Machine-learning estimates, not calculations

[ML-r2SCAN+rVV10] P63/mmc Re(10-11) on R-3c Zr3O(10-11): work of separation = 4.17 J/m²
[ML-r2SCAN+rVV10] fcc Au(111) deposited on cubic LaB6(111): work of separation = 1.86 J/m²
[ML-r2SCAN+rVV10] Be(0001) coating on C-terminated antiperovskite-type Ti3AlC(001) (remark: this method has passed no lab check, and failed one on pairs that react): work of separation = 2.99 J/m²
[ML-r2SCAN+rVV10] hexagonal PdTe(10-10) deposited on cation-ordered rock-salt Li3NbO4(110) (remark: this method failed a lab check: work of separation): work of separation = 0.34 J/m²
[ML-r2SCAN+rVV10] P63/mmc RhTe(10-10) on R-3m Sb(01-15): work of separation = 0.7 J/m²
[ML-r2SCAN+rVV10] I4/m Nb5Se4(100) on I4/m Ti4O5(101): work of separation = 1.53 J/m²
[ML-r2SCAN+rVV10] cubic Ba3SnO(110) deposited on cubic KNiF3(100) (remark: this method failed a lab check: work of separation): work of separation = 0.75 J/m²
[ML-r2SCAN+rVV10] Fm-3m Co2MnSi(111) on I-42m Ag2BaGeS4(100) (remark: this method failed a lab check: work of separation): work of separation = 2.1 J/m²
[ML-r2SCAN+rVV10] Ni(111) coating on rock salt-type TiC(001) (remark: this method has passed no lab check, and failed one on pairs that react): work of separation = 3.42 J/m²
[ML-r2SCAN+rVV10] Pnma NiSi(001) on R-3m KErS2(10-14) (remark: this method failed a lab check: work of separation): work of separation = 1 J/m²
[ML-r2SCAN+rVV10] P63/mmc Ti3AlC2(0001) on Fddd RuAl2(001) (remark: this method failed a lab check: work of separation): work of separation = 4.19 J/m²
[ML-r2SCAN+rVV10] orthorhombic YSi(010) deposited on cubic CoSi2(110): work of separation = 2.5 J/m²
[ML-r2SCAN+rVV10] cubic LaMg2(111) deposited on hexagonal NbN(10-10): work of separation = 2.53 J/m²
[ML-r2SCAN+rVV10] R-3m Bi4Se3(0001) on P63/mmc VP(10-10): work of separation = 0.66 J/m²
[ML-r2SCAN+rVV10] Ce(001) coating on Nb-terminated aluminium diboride-type NbB2(0001) (remark: this method has passed no lab check, and failed one on pairs that react): work of separation = 3.37 J/m²
[ML-r2SCAN+rVV10] Pnma NdRhO3(100) on R3c BiAlO3(11-20): work of separation = 2.96 J/m²
[ML-r2SCAN+rVV10] fcc Pd(100) deposited on trigonal CaMg2As2(10-11) (remark: this method failed a lab check: work of separation): work of separation = 2.03 J/m²
[ML-r2SCAN+rVV10] Ce(111) coating on cubic perovskite-type SrVO3(110) (remark: this method has passed no lab check, and failed one on pairs that react): work of separation = 2.66 J/m²
[ML-r2SCAN+rVV10] α-W(111) deposited on rhombohedral RbNdSe2(10-11) (remark: this method failed a lab check: work of separation): work of separation = 1.36 J/m²
[ML-r2SCAN+rVV10] Pnma NiGe(001) on Pnma Pt2Ge3(001): work of separation = 3.11 J/m²
[ML-r2SCAN+rVV10] tetragonal Bi2O2Se(101) deposited on rhombohedral Ca2PI(0001): work of separation = 0.2 J/m²
[ML-r2SCAN+rVV10] tetragonal Ta2Ni(110) deposited on cubic YPd3(110): work of separation = 4.71 J/m²
[ML-r2SCAN+rVV10] CsCl-type YbIn(110) deposited on cubic ScNiBi(110) (remark: this method failed a lab check: work of separation): work of separation = 1.84 J/m²
[ML-r2SCAN+rVV10] P6/mmm YCo5(10-10) on Fm-3m Al(111): work of separation = 4.02 J/m²